Estimated by a model fitted to DFT

1. β-Ga2O3, nearest-neighbour pair of one Y atom in place of a host Ga atom and the F_i defect: estimated HSE06 binding energy for Y_Ga(0) + F_i(0) → Y_Ga–F_i(0) 0.62 eV
2. bixbyite Y2O3, gallium on the oxygen site paired with scandium in place of one yttrium atom: surrogate HSE06 stabilization energy of the pair in Ga_O(0) + Sc_Y(0) → Ga_O–Sc_Y(0) 0.77 eV
3. 4H-SiC, La_Si-V_Si pair with charge 0: ML-r2SCAN hopping barrier for long-range diffusion 4.84 eV
4. silicon, germanium substituting for silicon paired with magnesium substituting for silicon: ML-estimated HSE06 binding energy in the neutral charge state 0.31 eV
5. wurtzite ZnO, one Cu atom in an interstitial position with P substituting for Zn as its nearest neighbour: ML-estimated HSE06 binding energy evaluated at the valence band's top -2.16 eV
6. A-La2O3, Y substituting for La directly beside K at an interstitial site: ML-predicted HSE06 binding energy associated with Y_La(-1) + K_i(0) → Y_La–K_i(-1) 0.31 eV
7. 2H-MoS2, 1NN complex of a single S vacancy with Ba at a site normally held by Mo: ML-HSE06 neutral-state association energy 1.77 eV
8. cassiterite (SnO2), Nb on the Sn sublattice next to one Mg atom in place of a host Sn atom: ML-predicted HSE06 binding energy (positive if they attract) (between neutral defects) 2.91 eV
9. zinc-blende GaSb, P on Ga's site next to a vacancy of Ga: estimated HSE06 binding energy (positive if they attract) (P_Ga(+2) + v_Ga(-2) → P_Ga–v_Ga(0)) 1.04 eV
10. SiGe, Co_int [0], ordered zinc-blende: ML-estimated HSE06 long-range migration barrier 0.37 eV
11. c-BN, Ge at a B site paired with a Be interstitial: estimated HSE06 (remark: shallow levels aren't counted) ε(+3/+1) referenced to the valence band edge 2.79 eV
12. bixbyite In2O3, one Cu atom in place of a host In atom adjacent to the Te-on-O substitution: ML-estimated HSE06 binding energy (positive if they attract) (Cu_In(0) + Te_O(+4) → Cu_In–Te_O(+4)) 3.57 eV
13. wurtzite AlN (space group P63mc), Ba on Al's site next to Ca on Al's site: ML-HSE06 (remark: shallow levels aren't counted) transition level above valence band (-1/-2) 2.21 eV
14. Hf0.5Zr0.5O2 in hafnia's polar orthorhombic form, with Hf and Zr in alternate (001) planes, O at an interstitial site immediately neighbouring Zn at a site normally held by Hf: estimated HSE06 (remark: shallow levels aren't counted) transition level above valence band (-2/-4) 2.62 eV
15. diamond, Nb-on-C substitution and a single Fe atom replacing C on neighbouring sites: estimated HSE06 (remark: shallow levels aren't counted) transition level above valence band (+1/0) 2.1 eV
16. germanium, zinc atom occupying a germanium site beside zinc replacing a germanium atom: ML-HSE06 binding energy associated with Zn_Ge(-2) + Zn_Ge(-2) → Zn_Ge–Zn_Ge(-4) -1.45 eV